According to ML-r2SCAN+rVV10, 2L-SiSb2 (remark: this method failed a lab check) has a work of separation W_sep of 0.32 J/m².

According to ML-r2SCAN+rVV10, 2L-GeCS (remark: this method failed a lab check) has a work of separation W_sep of 0.31 J/m².

According to ML-r2SCAN+rVV10, 2L-TaMnTe3 (remark: this method failed a lab check) has a work of separation W_sep of 0.33 J/m².

At the ML-r2SCAN+rVV10 level, 2L-Cr2Se (remark: this method failed a lab check) shows a work of separation W_sep of 0.41 J/m².

According to ML-r2SCAN+rVV10, 2L-Ti3O2 (remark: this method failed a lab check) has a work of separation W_sep of 0.43 J/m².

At the ML-r2SCAN+rVV10 level, 2L-CuTeBr (remark: this method failed a lab check) shows a work of separation W_sep of 0.32 J/m².

According to ML-r2SCAN+rVV10, bilayer ZnAs2O4 (remark: this method failed a lab check) has a work of separation W_sep of 0.35 J/m².

At the ML-r2SCAN+rVV10 level, 2L-HfTiTe4 (remark: this method failed a lab check) shows a work of separation W_sep of 0.34 J/m².

At the ML-r2SCAN+rVV10 level, 2L-TaSe (remark: this method failed a lab check) shows a work of separation W_sep of 0.50 J/m².

According to ML-r2SCAN+rVV10, 2L-Pb3As2Te6 (remark: this method failed a lab check) has a work of separation W_sep of 0.35 J/m².

According to ML-r2SCAN+rVV10, 2L-ZrTeS (remark: this method failed a lab check) has a work of separation W_sep of 0.28 J/m².

At the ML-r2SCAN+rVV10 level, 2L-TiClTe4 (remark: this method failed a lab check) shows a work of separation W_sep of 0.32 J/m².